{"compound": "In0.375Ga0.625As–In0.125Al0.3125Ga0.5625As heterointerface, coherently strained to (001)-oriented InP", "method": "ML-HSE06 + SOC", "remark": "this method failed a lab check", "electron barrier from the first layer into the second [eV]": 0.44}
{"compound": "Al2GeTe", "space_group": "I-42d", "method": "ML-DFT-HSE06", "electronic permittivity": 9.9}
{"compound": "Y2CoZnC", "space_group": "P4/mmm", "method": "ML-DFT-r2SCAN", "estimated band gap [eV]": 0.00}
{"compound": "CsNaTe", "space_group": "P4/nmm", "system": "Bi on Te's site, in the growth that favours it most", "method": "ML-r2SCAN+rVV10 with HSE06 band edges", "remark": "further charges may be stable", "formation energy with Fermi level in mid gap [eV]": 0.68}